Predictions of a model fitted to DFT for possibly hypothetical materials:

A neutral C vacancy defect in Ta5AuC4 (space group R-3m) (under carbon-rich conditions) was studied in ML-DFT (r2SCAN), where its defect formation enthalpy ΔHf equals 0.9 eV.

Within ML-r2SCAN+rVV10, a neutral Sb vacancy in ZrSbSe (space group Immm) (Sb-rich) is found to have a defect formation enthalpy ΔHf of 1.6 eV.

Within ML-DFT (r2SCAN), a neutral Al vacancy defect in Ba4Pd2Al3 (space group C2/m) (under aluminum-rich conditions) is found to have a defect formation enthalpy ΔHf of 1.3 eV.

Within ML-DFT (r2SCAN), a neutral S vacancy in InGaS2 (space group P21/m) (S-rich) is found to have a defect formation enthalpy ΔHf of 2.5 eV.

Within ML-r2SCAN+rVV10, a neutral Se vacancy defect in ordered Li2Te0.5Se0.25S0.25 (space group I4/mmm) (under selenium-rich conditions) is found to have a defect formation enthalpy ΔHf of 5.0 eV.

A neutral In vacancy defect in CaZn2In (space group Fm-3m) (under indium-rich conditions) was studied in ML-DFT (r2SCAN), where its defect formation enthalpy ΔHf equals 1.1 eV.

A neutral Al vacancy defect in Al8P7N (space group F-43m) (under aluminum-rich conditions) was studied in ML-DFT (r2SCAN), where its defect formation enthalpy ΔHf equals 4.7 eV.

Within ML-DFT (r2SCAN), a neutral Pd vacancy in TaPdPt2 (space group Pmmn) (Pd-rich) is found to have a defect formation enthalpy ΔHf of 1.7 eV.

A neutral Al vacancy defect in YAl3Cu2TeS6 (space group P-1) (under aluminum-rich conditions) was studied in ML-r2SCAN+rVV10, where its defect formation enthalpy ΔHf equals 4.0 eV.

Within ML-DFT (r2SCAN), a neutral O vacancy defect in ZnAlV4O8 (space group F-43m) (under oxygen-rich conditions) is found to have a defect formation enthalpy ΔHf of 5.6 eV.

A neutral S vacancy defect in ordered Mg0.5Cd0.25Zn0.25S (space group P-42m) (under sulfur-rich conditions) was studied in ML-r2SCAN+rVV10, where its defect formation enthalpy ΔHf equals 3.6 eV.

Within ML-DFT (r2SCAN), a neutral Se vacancy defect in Sr2MgCdAs2Se (space group P2/m) (under selenium-rich conditions) is found to have a defect formation enthalpy ΔHf of 5.2 eV.

A neutral Pd vacancy defect in Pd4Si23 (space group Pm-3n) (under palladium-rich conditions) was studied in ML-DFT (r2SCAN), where its defect formation enthalpy ΔHf equals 2.7 eV.

A neutral O vacancy defect in DyZrO2 (space group R-3m) (under oxygen-rich conditions) was studied in ML-DFT (r2SCAN), where its defect formation enthalpy ΔHf equals 6.3 eV.

Within ML-DFT (r2SCAN), a neutral Si vacancy in Al2Zn3Si (space group Fd-3m) (Si-rich) is found to have a defect formation enthalpy ΔHf of 0.2 eV.

A neutral Sc vacancy in ScWOs (space group Imma) (Sc-rich) was studied in ML-r2SCAN+rVV10, where its defect formation enthalpy ΔHf equals 4.4 eV.

Within ML-DFT (r2SCAN), a neutral Ba vacancy defect in BaY2ZnTe5 (space group I4/mcm) (under barium-rich conditions) is found to have a defect formation enthalpy ΔHf of 5.0 eV.

Within ML-DFT (r2SCAN), a neutral Sr vacancy defect in SrCu3O4 (space group Cmmm) (under strontium-rich conditions) is found to have a defect formation enthalpy ΔHf of 7.1 eV.

A neutral Cs vacancy defect in Cs2W3O9(ThO3) (space group Pm) (under cesium-rich conditions) was studied in ML-DFT (r2SCAN), where its defect formation enthalpy ΔHf equals 5.2 eV.

Within ML-r2SCAN+rVV10, a neutral Hg vacancy defect in ordered Mg0.5Hg0.5Te (space group I-42d) (under mercury-rich conditions) is found to have a defect formation enthalpy ΔHf of 2.1 eV.

A neutral N vacancy defect in NdHf4N4 (space group I4/m) (under nitrogen-rich conditions) was studied in ML-DFT (r2SCAN), where its defect formation enthalpy ΔHf equals 4.0 eV.

Within ML-DFT (r2SCAN), a neutral O vacancy defect in SnH7I14O35F9 (space group P1) (under oxygen-rich conditions) is found to have a defect formation enthalpy ΔHf of 1.1 eV.

Within ML-DFT (r2SCAN), a neutral Se vacancy defect in K2CoSe2 (space group Immm) (under selenium-rich conditions) is found to have a defect formation enthalpy ΔHf of 3.6 eV.

Within ML-r2SCAN+rVV10, a neutral C vacancy defect in C10H12Cl4CoN2 (space group P-1) (under carbon-rich conditions) is found to have a defect formation enthalpy ΔHf of 0.5 eV.